| formula | functional | remark | threshold shift [V] |
|---|---|---|---|
| amorphous SiO2/HfO2 interface modified by an oxide layer of 50 at.% Nb and 50 at.% In on a cation basis | ML-r2SCAN | a learned potential made the glass; this method failed a lab check; the HfO2 is largely crystalline | -0.137 |
| a-SiO2/a-HfO2 (oxide layer: 50% Mg + 50% Lu, 3.6×10¹⁴ cations/cm²) | ML-r2SCAN | a learned potential made the glass; this method failed a lab check; the HfO2 is largely crystalline | -0.283 |
| amorphous SiO2/HfO2 interface modified by an oxide layer of 75 at.% V and 25 at.% Ga on a cation basis | ML-r2SCAN | a learned potential made the glass; this method failed a lab check; the HfO2 is largely crystalline | -0.105 |
| a-SiO2/a-HfO2 (oxide layer: 50% Sn + 50% Ra, 3.6×10¹⁴ cations/cm²) | ML-r2SCAN | a learned potential made the glass; this method failed a lab check; the HfO2 is largely crystalline | -0.736 |